tetragonal Cu₄PdSc₅(001) slab [P4/mmm] / ML-r2SCAN meta-GGA / electron work function 4.0 eV
rhombohedral Ca₄SHf₃O₁₂ [R-3] / ML-r2SCAN+U / predicted band gap 3.8 eV
rhombohedral silver zirconium phosphate [R-3c] / ML-r2SCAN meta-GGA / average linear thermal expansion coefficient at 300 K 1 10⁻⁶/K
monoclinic CsV₃O₁₂Pt₂ [Cc] / ML-r2SCAN meta-GGA / bulk modulus 67 GPa
amorphous SiO₂/HfO₂ stack with an oxide layer whose cations are 75% dysprosium and 25% technetium / ML-r2SCAN meta-GGA (remark: a learned potential made the glass; this method failed a lab check; the HfO2 is largely crystalline) / threshold voltage shift ΔV_th -0.33 V
amorphous 36.5Ta₂O₅-33.6WO₃-20.4TiO₂-9.5Ga₂O₃ (mol%) / ML-r2SCAN meta-GGA (remark: a learned potential made the glass) / static relative permittivity 15
tetragonal Mn₄V₅Ga₄AsW [I4mm], neutral vacant Mn site, Mn-rich / ML-r2SCAN meta-GGA / E_form 1.0 eV
trigonal InZnKBr₆ [P-31c] / ML-HSE06 hybrid DFT / electronic dielectric constant 3.2
monoclinic SnInBa₂As [P2₁/m] / ML-r2SCAN+rVV10 / bulk modulus 28 GPa
interface of AlGaAs (37.5% Al) with In₀.₀₆₂₅Al₀.₃₁₂₅Ga₀.₆₂₅As on a (001) GaAs substrate / ML-HSE06 + SOC (remark: this method failed a lab check) / conduction band discontinuity ΔE_c (positive if higher in the second layer) -0.1 eV
a-Ge₂₄As₆Se₃₅Te₃₅ / an ML model of a learned potential / mass density (ρ) 4.7 g/cc
Ag₂BaSnS₄(010) (I222)/GaAs(111)A (F-43m) heterojunction, lattice match 2 / ML-r2SCAN+rVV10 with HSE06 band edges / valence band discontinuity ΔE_v (positive if higher in the film) 0.3 eV
cubic aluminum arsenide [F-43m], substitutional Se on the As site / ML-r2SCAN with HSE06 band edges (remark: further charges may be stable) / trap level E_t − E_v (+/0) 2.0 eV
monoclinic calcium pyrovanadate [P2/c], Ca vacancy diffusion, ion charge: 2, path: the easiest / ML-r2SCAN on a learned potential's paths / migration barrier E_m 1.2 eV
huntite-type erbium aluminum borate / ML-HSE06 hybrid DFT / electronic dielectric constant 3.0
LaSc3Ru12 [P-3c1], (11-20) surface / ML-r2SCAN meta-GGA / electron work function 3.8 eV
monoclinic yttrium pyrogermanate [P2₁/c] / ML-r2SCAN, quasi-harmonic to first order / α_V/3 at 300 K (r2SCAN) 2 10⁻⁶/K
cubic Rb₃PSe₄ [P-43m] / ML-r2SCAN+rVV10 / shear modulus 6 GPa
SiO₂/Sc₃Tl interface / ML-r2SCAN meta-GGA (remark: a learned potential made the glass) / work of separation with slabs frozen at the interface geometry 2.4 J/m²
Pd(111) on PbO(001) (litharge structure) / ML-r2SCAN+rVV10 with HSE06 band edges / Φ_Bn 0.9 eV
orthorhombic Bi₂EuS₄ [Pnma], interstitial Bi (Biᵢ) diffusion, ion charge: 2, path: the easiest / ML-HSE06 on a learned potential's paths / migration barrier E_m 0.6 eV
ScNi₅/GaAs(001) / ML-r2SCAN with HSE06 band edges (remark: this method failed a lab check) / Φ_Bn 0.5 eV
SiGeTe2O10 [P-1] / ML-DD-r2SCANH with spin-orbit coupling / predicted band gap 4.9 eV
cubic manganese hexafluorozirconate [Fm-3m] / ML-r2SCAN+U and HSE06 / static relative permittivity 6.2
amorphous Sb41La36Pb23 oxide / ML-r2SCAN+rVV10 (remark: a learned potential made the glass) / modulus of elasticity in tension 57 GPa
orthorhombic Ba₄Sb₂O [Aem2], substitutional F on the O site / ML-DD-RSH-CAM (remark: further charges may be stable) / trap level E_t − E_v (+/0) 1.4 eV
ErH₂/diamond(001) / ML-r2SCAN with HSE06 band edges (remark: this method failed a lab check; 4f levels left out) / Φ_Bn 4.4 eV
orthorhombic Cr₂V₂Ti [Cmcm] / ML-r2SCAN meta-GGA / shear modulus 47 GPa
Ba3ZrSc2AgN4 [P-1] / ML-HSE06 hybrid DFT / predicted band gap 0.0 eV
Fm-3m ScSe(100) on Imma SiB3(100) / ML-r2SCAN+rVV10 (remark: this method failed a lab check) / work of separation (WoS) 1.9 J/m²
amorphous SiO2/HfO2 with an oxide layer of 75% Ac and 25% Lu / ML-r2SCAN meta-GGA (remark: a learned potential made the glass; this method failed a lab check; the HfO2 is largely crystalline) / threshold voltage shift ΔV_th -0.51 V
interface of GaAs with Zn₀.₈₁₂₅Mg₀.₁₈₇₅S₀.₇₅Te₀.₂₅ on a (001) GaAs substrate / ML-HSE06 + SOC (remark: this method failed a lab check) / valence band discontinuity ΔE_v (positive if higher in the first layer) 0.8 eV